Neural-network predictions for materials that may not exist (not simulated directly):

Q: What does ML-r2SCAN meta-GGA give for Al$_2$ReAg$_4$B$_4$S$_{12}$ (P4mm, #99)?
A: The compression modulus is 65 GPa.

Q: What does ML-r2SCAN with hybrid band edges give for amorphous Hf0.9Si0.1O2 on 3C-SiC (remark: a learned potential made the glass; this method failed a lab check)?
A: The conduction band offset (CBO, Hf$_{0.9}$Si$_{0.1}$O$_2$ relative to 3C-SiC) is 2.51 eV.

Q: What does ML-HSE06 + SOC give for the interface of CdTe with Hg$_{0.5625}$Mg$_{0.4375}$Te, pseudomorphic on HgTe(110) (remark: this method failed a lab check)?
A: The conduction band discontinuity ΔE$_c$ (positive if higher in Hg$_{0.5625}$Mg$_{0.4375}$Te) is -0.29 eV.

Q: What does ML-HSE06 hybrid DFT give for a (101)-oriented Rb$_3$ScO$_3$ surface (C2/m, #12) (from the bulk band edges)?
A: The ionization potential (IP) is 3.66 eV.

Q: What does ML-r2SCAN meta-GGA give for Ca$_2$ScHfP$_4$ (P2/m, #10)?
A: The E$_{form}$ is -1.40 eV per atom.

Task: estimate the ML-r2SCAN meta-GGA result for CsNaC$_4$N$_6$ (C2/c, #15) (remark: without LO-TO splitting).
Answer: top zone-centre optical mode 2293 1/cm

Q: What does ML-r2SCAN with HSE06 band edges give for Yb3Si5 on O-terminated diamond(001) (remark: this method failed a lab check)?
A: The n-type Schottky barrier height is 3.31 eV.

Q: What does ML-HSE06 + SOC give for the interface of In$_{0.1875}$Al$_{0.8125}$As$_{0.5625}$Sb$_{0.4375}$ with InP, pseudomorphic on GaAs(001) (remark: this method failed a lab check)?
A: The valence band discontinuity ΔE$_v$ (positive if higher in In$_{0.1875}$Al$_{0.8125}$As$_{0.5625}$Sb$_{0.4375}$) is 0.64 eV.